Estimates for ideal, clean interfaces

- PtGe(011) [Pnma]/K2PtCl6(111) [Fm-3m] interface: surrogate r2SCAN+rVV10 (remark: this method failed a lab check: work of separation) work of separation 0.5 J m⁻²
- In(110) [I4/mmm]/As(0001) [R-3m] interface: surrogate r2SCAN+rVV10 work of separation 0.5 J m⁻²
- Sr(001) on Ti2N(110) (anti-rutile structure): surrogate r2SCAN+rVV10 (remark: this method has passed no lab check, and failed one on pairs that react) work of separation 1.5 J m⁻²
- Ta2B(101) [I4/mcm]/MoN(10-11) [P63mc] interface: surrogate r2SCAN+rVV10 work of separation 5.3 J m⁻²
- YSi2(11-20) [P6/mmm]/Ta(111) [Im-3m] interface: surrogate r2SCAN+rVV10 work of separation 3.4 J m⁻²
- CoPt(100) [P4/mmm]/GaSe(0001) [P63/mmc] interface: surrogate r2SCAN+rVV10 (remark: this method failed a lab check: work of separation) work of separation 0.9 J m⁻²
- Ta3Al2C(100) [P4132]/HfSiS(001) [P4/nmm] interface: surrogate r2SCAN+rVV10 work of separation 1.6 J m⁻²
- TaIrTe4(001) [Pmn21]/ZrSi2(010) [Cmcm] interface: surrogate r2SCAN+rVV10 work of separation 1.4 J m⁻²
- P63/mmc Sr(10-10) on Pm-3m TiTc(110): surrogate r2SCAN+rVV10 work of separation 1.8 J m⁻²
- R-3m Bi(01-12) on R-3m KNdTe2(10-14): surrogate r2SCAN+rVV10 (remark: this method failed a lab check: work of separation) work of separation 0.5 J m⁻²
- R-3m PtCoO2(01-12) on Fm-3m ThN(111): surrogate r2SCAN+rVV10 work of separation 4.6 J m⁻²
- Nb3Sn(111) [Pm-3n]/Sr3GaN3(0001) [P63/m] interface: surrogate r2SCAN+rVV10 (remark: this method failed a lab check: work of separation) work of separation 3.4 J m⁻²